Estimated by a model fitted to DFT

When a nearest-neighbor pair of a Hf vacancy and In substituting for Hf in monoclinic HfO2 is calculated with ML-predicted HSE06, the binding energy for all-neutral constituents is 0.8 eV.